formula; symmetry; case; method; isotopically pure lattice thermal conductivity [W/(m K)]
CaFe2O4-type strontium scandate; -; absolute temperature 300 K; ML-r2SCAN; 7.9
triclinic RaLuInCo4Ag2S11; P1, triclinic; absolute temperature 300 K; ML-r2SCAN; 1.09